compound, space group, case, method, remark, result
Hf2Ga3/SiGe(100) Schottky contact, -, -, ML-r²SCAN with HSE06 band edges, this method failed a lab check, barrier height Φ_Bn 0.52 eV
monoclinic Ag2RuAu3Br15(101) surface, C2/m, from the bulk band edges, ML-HSE06, -, VBM depth below vacuum 6.90 eV
CsCaAg2SnBi, P-4m2, -, ML-r2SCAN, -, K_0 31.4 GPa
WS2(0001) on a TmN(100) substrate, -, -, ML-r²SCAN+rVV10 with HSE06 band edges, 4f levels left out, E_v(film) - E_v(substrate) -0.80 eV
"Co–La–P metallic glass (72 at.% Co, 16 at.% La and 12 at.% P)", -, -, ML-r2SCAN, a learned potential made the glass, gravimetric density 7.57 g/cm³
"a-Bi–Ge–Se (5 at.% Bi, 56 at.% Ge and 39 at.% Se)", -, -, ML-r²SCAN+rVV10, a learned potential made the glass, gravimetric density 5.04 g/cm³
orthorhombic Rh2As, Cmc21, -, ML-r2SCAN, -, ρ(300 K) 56 μΩ-cm
monoclinic RbTl2ScF6, P21/c, -, ML-r2SCAN, -, m_e* 0.80 m0